Estimates from a network trained on simulations for materials that may not exist (not first-principles results)

Crystal, Space group, System, Theory, Remark, Result
(0001)-oriented Os₃Mo₄Ag₃Ti₆Er₃ surface, "P31m, no. 157", -, ML-r²SCAN, -, surface energy γ 1.27 J m⁻²
film of crystalline V₃Al on amorphous Al₂O₃, -, -, ML-r²SCAN, a learned potential made the glass, rigid work of separation 2.88 J m⁻²
(102̄)-oriented Bi₃NdS₆ surface, "P2₁/m, no. 11", -, ML-r²SCAN+rVV10, 4f levels left out, valence band maximum below the vacuum level 5.55 eV
amorphous Ge35Te46S19, -, -, ML-r²SCAN+rVV10, a learned potential made the glass, Young's modulus of elasticity 22.3 GPa
C32H26N2O2S4, P-1, -, ML-r²SCAN+rVV10, -, m_e* 5.6 m₀
Sr(111)/rock salt-structured KBr(001), -, -, ML-r²SCAN+rVV10, this method failed a lab check, work of separation 0.22 J m⁻²
In0.4375Ga0.5625As0.9375Sb0.0625/InP on InP(110), -, -, ML-HSE06 with spin–orbit coupling, this method failed a lab check, barrier height for electrons going from In₀.₄₃₇₅Ga₀.₅₆₂₅As₀.₉₃₇₅Sb₀.₀₆₂₅ to InP 0.30 eV
"junction between ZnS₁₋ₓSeₓ (x = 0.6875) and ZnSe, coherently strained to (001)-oriented GaAs", -, -, ML-HSE06 with spin–orbit coupling, this method failed a lab check, barrier height for holes going from ZnS₀.₃₁₂₅Se₀.₆₈₇₅ to ZnSe -0.11 eV
hexagonal Nb₃Se₄(101̄0)/orthorhombic Ge₂ON₂(100) interface, -, -, ML-r²SCAN+rVV10 with HSE06 band edges, this method failed a lab check, φ_Bn 1.71 eV
PdMgPr₂O₆, "P2₁/c, no. 14", -, ML-r²SCAN, -, bulk modulus B 162 GPa
Ti₂Hf₃Si₃, "P6₃/mcm, no. 193", -, ML-r²SCAN, -, E_form -0.86 eV per atom
SbIn₂GeAs₄, "I4̄2m, no. 121", -, ML-r²SCAN+rVV10, -, mean linear CTE at 300 K 7.5 ppm/K
NaW2O5(AsO4), P212121, "Ho on Na's site, in the growth that favours it most", ML-r²SCAN with HSE06 band edges, further charges may be stable, E_form (E_F at midgap) -0.92 eV
Sn(100)/aluminium diboride-structured MgB₂(101̄1), -, -, ML-r²SCAN+rVV10, this method failed a lab check, work of separation 1.52 J m⁻²
rhombohedral Sb₂Te₃(0001) grown on PbFCl-type LaSF(001), -, -, ML-r²SCAN+rVV10 with HSE06 band edges, -, barrier height for holes going from Sb₂Te₃ to LaSF 1.96 eV
Hf₄Ca₇Mg₃, "C2/m, no. 12", -, ML-r²SCAN, -, estimated bandgap energy 0.00 eV
Sn5SrO6, C2/m, -, ML-r²SCAN, -, ε_s 13.8
Pt₂Tl₂S₇, "Fd3̄m, no. 227", "V_S×, under sulfur-rich conditions", ML-r²SCAN, -, formation enthalpy 1.24 eV
Cmcm Gd3NbO7(010) on P63/mmc BN(0001), -, -, ML-r²SCAN+rVV10, this method failed a lab check, work of separation 0.45 J m⁻²
MnMg₂BiO₆, "C2/c, no. 15", -, ML-r²SCAN+U+rVV10, -, modulus of elasticity in shear 56 GPa
AgAc₃S₂, "Cmcm, no. 63", "V_S×, under sulfur-rich conditions", ML-r²SCAN, -, formation enthalpy 5.11 eV
Pd₇Ge₂, "C2/m, no. 12", -, ML-r²SCAN, -, estimated bandgap energy 0.00 eV
CrAlY₂O₆, "R3̄, no. 148", -, ML-r²SCAN, -, ε_s 20.5
Hf4Os5Al, P4/mmm, -, ML-r²SCAN, -, estimated bandgap energy 0.00 eV
"junction between GaAs and InₓAl₁₋ₓP (x = 0.75), coherently strained to (001)-oriented AlAs₀.₃₇₅Sb₀.₆₂₅", -, -, ML-HSE06 with spin–orbit coupling, this method failed a lab check, barrier height for holes going from GaAs to In₀.₇₅Al₀.₂₅P 0.63 eV
C2/c Ta2O5(100) on Pna21 ZnSiN2(010), -, -, ML-r²SCAN+rVV10 with HSE06 band edges, -, barrier height for holes going from Ta₂O₅ to ZnSiN₂ -0.85 eV
amorphous N52Al48 oxynitride with 46% N, -, -, ML-r²SCAN, a learned potential made the glass, static dielectric constant ε_0 8.6
Ir₄CoIn₄Al₅Ba₈, "P6̄m2, no. 187", -, ML-r²SCAN, -, estimated bandgap energy 0.00 eV
PbCdK₂, "Cmcm, no. 63", -, ML-r²SCAN, without LO-TO splitting, top zone-centre optical mode 156 cm-1
Ni₂Sc₄C₅, "Pmm2, no. 25", -, ML-r²SCAN, without LO-TO splitting, top zone-centre optical mode 1205 cm-1
amorphous LaZrOx (La:Zr = 62:38), -, -, ML-r²SCAN, a learned potential made the glass, static dielectric constant ε_0 25.3
"junction between AlₓGa₁₋ₓAs (x = 0.4375) and InₓGa₁₋ₓAs (x = 0.25), coherently strained to (001)-oriented In₀.₃₇₅Al₀.₆₂₅As", -, -, ML-HSE06 with spin–orbit coupling, this method failed a lab check, barrier height for electrons going from Al₀.₄₃₇₅Ga₀.₅₆₂₅As to In₀.₂₅Ga₀.₇₅As -0.60 eV